Estimated by a model fitted to DFT

* tetragonal Hf3Te2(001) on top of cubic KZnF3(100): surrogate r²SCAN+rVV10 (remark: this method failed a lab check: work of separation) ideal work of separation 0.43 J m⁻²
* tetragonal Nb3Si2(110) on top of fcc Pt(111): surrogate r²SCAN+rVV10 ideal work of separation 5.61 J m⁻²
* mullite-type Bi2Al4O9(010) on top of cubic MgAl2O4(110): surrogate r²SCAN+rVV10 ideal work of separation 0.77 J m⁻²
* chalcopyrite MgGeAs2(110) on top of rhombohedral Al2O3(0001): surrogate r²SCAN+rVV10 ideal work of separation 1.02 J m⁻²
* β′-NbRu(101) on top of half-Heusler YNiSb(110): surrogate r²SCAN+rVV10 (remark: this method failed a lab check: work of separation) ideal work of separation 3.18 J m⁻²
* orthorhombic P(010) on top of trigonal Si3N4(10-10): surrogate r²SCAN+rVV10 ideal work of separation 0.85 J m⁻²
* cubic TmAu(111) on top of hexagonal Ti(0001): surrogate r²SCAN+rVV10 ideal work of separation 3 J m⁻²
* cubic LaPb3(110) on top of rhombohedral RhF3(10-14): surrogate r²SCAN+rVV10 (remark: this method failed a lab check: work of separation) ideal work of separation 4.21 J m⁻²
* Na(110) deposited on HfO2(001) (tetragonal zirconia structure): surrogate r²SCAN+rVV10 (remark: this method failed a lab check: a work of adhesion's change between two substrates) ideal work of separation 0.76 J m⁻²
* Fd-3m Ge(100) on Fd-3m Si(100): surrogate r²SCAN+rVV10 ideal work of separation 2.53 J m⁻²
* A15 Nb3Te(110) on top of rhombohedral PdCoO2(0001): surrogate r²SCAN+rVV10 ideal work of separation 5.72 J m⁻²
* cubic TaC(100) on top of rock-salt HoAs(100): surrogate r²SCAN+rVV10 ideal work of separation 1.17 J m⁻²
* orthorhombic Gd3NbO7(010) on top of tetragonal SrMoO4(001): surrogate r²SCAN+rVV10 ideal work of separation 1.05 J m⁻²
* L12 VIr3(111) on top of rhombohedral InBO3(10-11): surrogate r²SCAN+rVV10 (remark: this method failed a lab check: work of separation) ideal work of separation 1.5 J m⁻²
* hexagonal WC(10-10) on top of cubic CdS(110): surrogate r²SCAN+rVV10 (remark: this method failed a lab check: work of separation) ideal work of separation 1.07 J m⁻²
* C40 TaGe2(10-11) on top of WC-type ZrTe(10-11): surrogate r²SCAN+rVV10 ideal work of separation 2.52 J m⁻²
* P63/mmc Mg(10-11) on Pbcn W2C(010): surrogate r²SCAN+rVV10 ideal work of separation 3.2 J m⁻²
* cubic CoSi2(111) on top of tetragonal TmOI(001): surrogate r²SCAN+rVV10 (remark: this method failed a lab check: work of separation) ideal work of separation 0.25 J m⁻²
* A15 Nb3Te(100) on top of rock-salt NdSb(100): surrogate r²SCAN+rVV10 ideal work of separation 1.86 J m⁻²
* hexagonal Ni3N(11-21) on top of hexagonal MoTe2(0001): surrogate r²SCAN+rVV10 (remark: this method failed a lab check: work of separation) ideal work of separation 1.17 J m⁻²
* I4/mmm Pt2Si(100) on I4/mmm SnF4(001): surrogate r²SCAN+rVV10 (remark: this method failed a lab check: work of separation) ideal work of separation 0.38 J m⁻²
* β-Mo2N(001) on top of tetragonal NbTe4(100): surrogate r²SCAN+rVV10 ideal work of separation 1.67 J m⁻²
* Li(110) deposited on MoO2(010) (tugarinovite structure): surrogate r²SCAN+rVV10 (remark: this method has passed no lab check, and failed one on pairs that react) ideal work of separation 2.58 J m⁻²
* hexagonal Cd(0001) on top of cubic ZrN(100): surrogate r²SCAN+rVV10 ideal work of separation 1.25 J m⁻²
* monoclinic BiO2(100) on top of rhombohedral Ba3As2O8(0001): surrogate r²SCAN+rVV10 ideal work of separation 0.75 J m⁻²
* cementite-type Cr3C(001) on top of hexagonal ZrNi3(10-10): surrogate r²SCAN+rVV10 ideal work of separation 5.24 J m⁻²
* I4/mcm Mo5Ge3(110) on I4/mmm SrO2(001): surrogate r²SCAN+rVV10 (remark: this method failed a lab check: work of separation) ideal work of separation 2.98 J m⁻²
* Ir(001) on B-ended ZrB2(0001) (aluminium diboride structure): surrogate r²SCAN+rVV10 (remark: this method has passed no lab check, and failed one on pairs that react) ideal work of separation 5.49 J m⁻²
* Fm-3m Ni(100) on P4mm BaTiO3(100): surrogate r²SCAN+rVV10 (remark: this method failed a lab check: work of separation) ideal work of separation 2.1 J m⁻²
* monoclinic NbSe3(001) on top of cubic Ti2C(110): surrogate r²SCAN+rVV10 ideal work of separation 3.68 J m⁻²
* β-WP2(010) on top of cubic MgPd(110): surrogate r²SCAN+rVV10 ideal work of separation 1.9 J m⁻²
* body-centered tetragonal In(110) on top of orthorhombic Na2PtO2(010): surrogate r²SCAN+rVV10 (remark: this method failed a lab check: work of separation) ideal work of separation 0.81 J m⁻²